Output of a DFT surrogate for materials that may not exist (not simulated directly).

[ML-RPBE] orthorhombic TiMoAl2 (011) in Immm: Ead of H using RPBE = -0.61 eV
[ML-r²SCAN] HfAlC in Pmma, (100) surface: OH adsorption energy (r2SCAN) = -2.25 eV
[an ML model of the study of adsorption in HSE06 (starting from r2SCAN's structures)] Ca2BeP2 in Cmc21, (130) surface: adsorption energy E_ads of S at the HSE06 level = -1.11 eV
[an ML model of the study of adsorption in HSE06 (starting from r2SCAN's structures)] monoclinic Al3W (210) in P21/m: adsorption energy E_ads of Cl at the HSE06 level = -1.53 eV
[ML-BEEF-vdW, on RPBE's structures] HfMnB4 in P6/mmm, (10-12) surface: ΔE_ads of H* (DFT, BEEF-vdW) = -0.73 eV
[an ML model of the study of adsorption in HSE06 (starting from r2SCAN's structures)] rhombohedral Ta2S2O11 (0001) in R-3m: HSE06 adsorption energy of OH = 2.53 eV
[an ML model of the study of adsorption in HSE06 (starting from r2SCAN's structures)] triclinic Y21Cu3Ni6Sb4Ru (321) in P1: HSE06 adsorption energy of CO = -2.66 eV
[ML-RPBE] K4NaU3O12 in Im-3m, (111) surface: Ead of N using RPBE = 2.39 eV
[ML-RPBE] hexagonal TbHg3 (10-10) in P63/mmc: Ead of H using RPBE = 0.23 eV
[an ML model of the study of adsorption in HSE06+D4 (starting from r2SCAN's structures)] rhombohedral PrCuAs2 (11-20) in R3m: E_ads of NH3 (HSE06+D4) = -1.04 eV
[an ML model of the study of adsorption in HSE06 (starting from r2SCAN's structures)] hexagonal LaPdTl (21-30) in P-62m: adsorption energy E_ads of O at the HSE06 level = -1.92 eV
[ML-RPBE] tetragonal Sr2MnRhO6 (101) in I4/m: Ead of Cl using RPBE = -0.96 eV
[ML-RPBE] Tc5Si3 in I4/mcm, (213) surface: Ead of H using RPBE = -0.64 eV
[an ML model of the study of adsorption in HSE06+D4 (starting from r2SCAN+rVV10's structures)] tetragonal CuZn2SmTe4 (102) in I-42m: O adsorption energy (HSE06+D4) = 0.94 eV
[an ML model of the study of adsorption in HSE06+D4 (starting from r2SCAN's structures)] monoclinic CoNbO4 (001) in C2/m: E_ads of NH3 (HSE06+D4) = -1.70 eV
[ML-r²SCAN] monoclinic Zr4Rh5Ir (100) in C2/m: CO adsorption energy (r2SCAN) = -2.32 eV
[ML-RPBE] tetragonal Nb4CrSb4 (100) in I4/m: RPBE adsorption energy of OH = -0.55 eV
[ML-RPBE] monoclinic CePt5Rh2 (010) in P2/c: Ead of H using RPBE = -0.53 eV
[ML-RPBE] Ti2GaPd2Rh2Au in P4/mmm, (100) surface: Ead of O using RPBE = -1.23 eV
[ML-RPBE] tetragonal TaNi15Sn4 (115) in P4/mmm: RPBE adsorption energy of OH = -0.88 eV
[ML-RPBE] tetragonal IrCu (001) in P4/nmm: RPBE adsorption energy of CO = -0.77 eV
[ML-r²SCAN] Pt5AgSn2 in P4/mmm, (001) surface: H adsorption energy (r2SCAN) = -0.47 eV
[ML-r²SCAN] monoclinic nickel monogermanide (NiGe) in C2/m, (100) face: H adsorption energy (r2SCAN) = -0.19 eV
[ML-RPBE] orthorhombic LuNiGe2 (105) in Immm: Ead of H using RPBE = -0.08 eV
[an ML model of the study of adsorption in HSE06+D4 (starting from r2SCAN's structures)] orthorhombic MgNiSn3 (130) in Cmmm: H adsorption energy (HSE06+D4) = -0.23 eV
[an ML model of the study of adsorption in HSE06 (starting from r2SCAN's structures)] Na2HfP2 in P-3m1, (10-10) surface: HSE06 adsorption energy of CO = -0.64 eV
[an ML model of the study of adsorption in HSE06+D4 (starting from r2SCAN's structures)] rhombohedral HfNbC2 (0001) in R-3m: N adsorption energy (HSE06+D4) = -1.48 eV
[an ML model of the study of adsorption in HSE06 (starting from r2SCAN's structures)] cubic Zn3Ge2Rh2C (100) in Fd-3m: HSE06 adsorption energy of COOH = -0.94 eV
[ML-r²SCAN] SNd in P4/mmm, (112) surface: O adsorption energy (r2SCAN) = -1.51 eV
[ML-RPBE] monoclinic C16H12N2S2 (100) in P21/m: RPBE adsorption energy of CH3 = 1.36 eV
[ML-RPBE] orthorhombic MnReSi (110) in Ima2: RPBE adsorption energy of OOH = 2.80 eV
[ML-RPBE] orthorhombic ZrMnIr (310) in Imma: Ead of H using RPBE = -0.78 eV